Estimates for ideal, clean interfaces

Formula  Method  Remark  Interfacial work of separation [J m-2]
AuSn₄(010)/ThSe₂(100) interface  surrogate r2SCAN+rVV10  this method failed a lab check: work of separation  0.47
Pnma Ru2Si(010) on P3221 SiO2(10-10)  surrogate r2SCAN+rVV10  this method failed a lab check: work of separation  2.41
W₅Si₃(110)/Pt₃Ge₂(100) interface  surrogate r2SCAN+rVV10  -  4.19
Cu₃Ge(001)/ZnCN₂(110) interface  surrogate r2SCAN+rVV10  this method failed a lab check: work of separation  0.73
BiTi₈O₇(010)/MoP₂(010) interface  surrogate r2SCAN+rVV10  -  1.66
AgAlO₂(10-10)/CsAu(100) interface  surrogate r2SCAN+rVV10  -  0.75
ScRh₃(110)/TiC(100) interface  surrogate r2SCAN+rVV10  -  3.26
TiSb₂(110)/Ag₂SeO₄(111) interface  surrogate r2SCAN+rVV10  this method failed a lab check: work of separation  1.36
YbSi₂(10-11)/ThTe(100) interface  surrogate r2SCAN+rVV10  -  2.57
δ-NbN(100)/SrMg₂Bi₂(10-11) interface  surrogate r2SCAN+rVV10  this method failed a lab check: work of separation  0.91
Pnma ZrGe(110) on F-43m GaP(100)  surrogate r2SCAN+rVV10  this method failed a lab check: work of separation  2.21
Cr(110) on C(001) (diamond structure)  surrogate r2SCAN+rVV10  this method failed its lab check  3.88
Ta(100)/CaTi₂O₄(001) interface  surrogate r2SCAN+rVV10  -  2.5
Ru(10-11)/TbAs(100) interface  surrogate r2SCAN+rVV10  -  2.99
Fd-3m LaNi2(111) on Pm-3m HoMg(100)  surrogate r2SCAN+rVV10  -  2.34
TaSi₂(10-10)/ThNi₂(10-10) interface  surrogate r2SCAN+rVV10  -  4.94
P-3m1 Mg3Sb2(0001) on R-3m Ge4As2Te7(0001)  surrogate r2SCAN+rVV10  -  0.37
NbTe₂(20-1)/Hf₃Al₃C₅(0001) interface  surrogate r2SCAN+rVV10  -  1.6
ZrGe₂(010)/ScPtSb(110) interface  surrogate r2SCAN+rVV10  this method failed a lab check: work of separation  2.04
C2/m Ni3Sn4(001) on I4/mmm In(101)  surrogate r2SCAN+rVV10  -  1.39
GeSe(100)/MgSb₂O₆(100) interface  surrogate r2SCAN+rVV10  -  0.41
LaGa₂(0001)/AlTaO₄(010) interface  surrogate r2SCAN+rVV10  this method failed a lab check: work of separation  1.65
Sb(0001)/BaAl₂O₄(0001) interface  surrogate r2SCAN+rVV10  this method failed a lab check: work of separation  0.45
SrMg₂Bi₂(10-11)/Xe(111) interface  surrogate r2SCAN+rVV10  -  0.16